These calculated values have been blurred a little, so none is exact

alpha-quartz SiO2 (P3221), boron atom occupying a silicon site beside an As_Si substitution by approximate HSE06 => +1/0 ionization level above the VBM 1.08 eV
monoclinic HfO2, nearest-neighbour configuration of N occupying one O site and a single Nb atom replacing Hf by approximate HSE06 (remark: the host may rearrange around N_O–Nb_Hf(+4)) => thermodynamic charge transition level (+4/+3) from the valence band 0.93 eV